Output of a DFT surrogate for possibly hypothetical materials (not first-principles results).

| formula | symmetry | case | theory | remark | result |
|---|---|---|---|---|---|
| CsK$_7$Ag$_8$Se$_8$ | R3, rhombohedral | - | ML-r2SCAN | - | modulus of rigidity 9.7 GPa |
| Ba2TaSeS3 | Immm | - | ML-r2SCAN | - | ω$_p$ 2.45 eV |
| Ba in Rh at 600 K | - | - | ML-r2SCAN | - | ΔG$_{seg}$ at grain boundaries -2.16 eV |
| LaY(BO$_3$)$_2$ | Pmc2$_1$, orthorhombic | - | ML-r2SCAN | - | bulk elastic modulus 134 GPa |
| Ti$_{32}$VRu$_{40}$W$_7$ | P2$_1$/m, monoclinic | - | ML-r2SCAN | - | ω$_p$ 3.10 eV |
| CoAlB (101) | Pnma, orthorhombic | - | ML-PBEsol | - | electron work function 4.50 eV |
| Fr$_2$PuO$_3$ | C2/m, monoclinic | - | ML-r2SCAN+U | - | predicted electronic band gap 1.47 eV |
| bcc Ta | - | zirconium dissolved at low concentration | ML-r2SCAN | - | heat of solution with respect to the pure elemental solute 0.67 eV |
| amorphous Al76La24 oxide | - | - | ML-r2SCAN+rVV10 | a learned potential made the glass | E 116 GPa |
| a-B–N (96 at.% B and 4 at.% N, mass density 3.098 g cm⁻³) | - | - | ML-r2SCAN+rVV10 | a learned potential made the glass | E 612 GPa |
| Ca$_4$La$_2$Mg$_3$In$_{27}$ | R$\bar{3}$, rhombohedral | - | ML-r2SCAN | - | ω$_p$ 4.00 eV |
| Zn2Cr3Sn2F17 | P1 | - | ML-r2SCAN+U | without LO-TO splitting | highest phonon wavenumber at q = 0 (without LO–TO splitting) 594 cm^-1 |
| Al | P6$_3$/mmc, hexagonal | zinc dissolved at low concentration | ML-r2SCAN | - | heat of solution with respect to the pure elemental solute 0.27 eV |
| Bi$_2$TeS$_2$ | R3m, rhombohedral | Mg substitutional on Bi | ML-HSE06 | further charges may be stable | (0/-1) defect level above the top of the valence band 0.04 eV |
| AgBiTiO4 | P21/c | - | ML-r2SCAN+rVV10 | - | formation energy per atom -1.96 eV/atom |
| B3C2N4 | P21/c | interstitial P | an ML model of the study of a defect (r2SCAN, against HSE06's band edges) | further charges may be stable | ΔE$_f$ of the defect at midgap under optimal growth conditions for its formation 4.76 eV |
| Zr(0001) coating on Ta$_2$O$_5$(100) | - | - | ML-r2SCAN+rVV10 with HSE06 band edges | - | n-SBH 0.73 eV |
| Ce$_2$Mg$_2$B$_4$Ir$_{11}$ | C2/c, monoclinic | - | ML-r2SCAN | - | modulus of rigidity 107 GPa |
| amorphous Al78P22 oxide | - | - | ML-r2SCAN+rVV10 | a learned potential made the glass | formation energy per atom (E$_{form}$) -3.02 eV/atom |
| a-Si$_{0.65}$Pb$_{0.2}$Hf$_{0.15}$O$_x$ | - | - | ML-r2SCAN+rVV10 | a learned potential made the glass | formation energy per atom (E$_{form}$) -2.87 eV/atom |
| Pt$_5$AuNb | R$\bar{3}$m, rhombohedral | - | ML-PBEsol with spin–orbit coupling | - | intrinsic resistivity at 300 K 22.9 μΩ·cm |
| Ac$_3$Sc$_2$AsS$_6$ (110) | Cmc2$_1$, orthorhombic | - | ML-r2SCAN+rVV10 | - | specific surface energy 0.86 J m-2 |
| In$_{0.4375}$Al$_{0.5}$Ga$_{0.0625}$As–Al$_{0.25}$Ga$_{0.75}$As$_{0.375}$Sb$_{0.625}$ heterointerface, coherently strained to (001)-oriented AlP | - | - | ML-HSE06 with spin–orbit coupling | this method failed a lab check | valence band offset (first layer relative to the second layer) -0.86 eV |
| ScPt$_2$ (100) | Pmma, orthorhombic | - | ML-r2SCAN | - | specific surface energy 1.74 J m-2 |